Rough figures, taken from calculations and perturbed at random.

The dopant segregation energy (interface minus Si bulk) that approximate DFT (r2SCAN) assigns to Be in place of Ge or Si at the interface of Si0.75Ge0.25 on Si(001) (0.84×10¹⁴ per cm²) (remark: the alloy is an ordered stand-in) is -0.29 eV.
In the approximate DFT (r2SCAN) description of substitutional S on the N site at the In$_{0.25}$Ga$_{0.75}$N/GaN(0001) interface (2.85×10¹⁴ per cm²), the dopant energy at the interface relative to that in bulk In$_{0.25}$Ga$_{0.75}$N is about -0.11 eV.
Estimated dopant energy at the interface relative to that in bulk In$_{0.5}$Ga$_{0.5}$As for In$_{0.5}$Ga$_{0.5}$As on InP(001) with H incorporated interstitially at the interface (1.43×10¹⁴ per cm²) (approximate DFT (r2SCAN)): 0.06 eV.
Within approximate hybrid DFT (HSE06), the dopant energy at the interface relative to that in bulk GaN for substitutional O on the N site at the In$_{0.25}$Ga$_{0.75}$N/GaN(0001) interface (2.85×10¹⁴ per cm²) comes to -0.48 eV.
Density functional theory with approximate DFT (r2SCAN) puts the dopant energy at the interface relative to that in bulk InP for S_As or S_P at the In$_{0.5}$Ga$_{0.5}$As/InP(001) interface (0.72×10¹⁴ per cm²) at 0.02 eV.
Method: approximate DFT (r2SCAN); property: dopant energy at the interface relative to that in bulk InP; structure: Zn_Ga or Zn_In at the In$_{0.5}$Ga$_{0.5}$As/InP(001) interface (0.72×10¹⁴ per cm²); value: -0.1 eV.
Going by approximate hybrid DFT (HSE06), the dopant energy at the interface relative to that in bulk In$_{0.5}$Al$_{0.5}$As for Te_As or Te_P at the In$_{0.5}$Al$_{0.5}$As/InP(001) interface (1.43×10¹⁴ per cm²) should be -0.1 eV.
This section concerns Na as an interstitial at the interface of Ge on Si(110) (0.8×10¹⁴ per cm²), whose dopant segregation energy (interface minus Ge bulk) in approximate DFT (r2SCAN) is -0.06 eV.
In the approximate DFT (r2SCAN) description of Al$_{0.25}$Ga$_{0.75}$N on GaN(0001) with F incorporated interstitially at the interface (2.85×10¹⁴ per cm²), the dopant energy at the interface relative to that in bulk Al$_{0.25}$Ga$_{0.75}$N is -0.07 eV.
For Ge on (111) Si with Tl substitution for either Ge or Si at the interface (1.95×10¹⁴ per cm²), approximate hybrid DFT (HSE06) gives the dopant segregation energy (interface minus Si bulk) as -0.38 eV.
For substitutional P on the As site at the AlAs/GaAs(001) interface (0.78×10¹⁴ per cm²), the approximate DFT (r2SCAN) dopant energy at the interface relative to that in bulk GaAs is about -0.2 eV.
Approximate DFT (r2SCAN) predicts the dopant segregation energy (interface minus Ge bulk) for Sn_Ge or Sn_Si at the Si$_{0.5}$Ge$_{0.5}$/Ge(001) heterointerface (0.78×10¹⁴ per cm²) (remark: the alloy is an ordered stand-in) to be 0.0 eV.
If approximate DFT (r2SCAN) is used for Zn in place of Ge or Si at the interface of Ge on Si(111) (1.95×10¹⁴ per cm²), the resulting dopant segregation energy (interface minus Si bulk) is -0.87 eV.
In the approximate hybrid DFT (HSE06) description of Mg in place of Al or Ga at the interface of AlAs on GaAs(001) (1.56×10¹⁴ per cm²), the dopant energy at the interface relative to that in bulk AlAs is about -0.1 eV.
Question: For interstitial fluorine at the interface of Si$_{0.5}$Ge$_{0.5}$ grown on (111)-oriented silicon (1.95×10¹⁴ per cm²) (remark: the alloy is an ordered stand-in), what is the dopant segregation energy (interface minus Si bulk) in approximate hybrid DFT (HSE06)? Answer: about 0.04 eV.
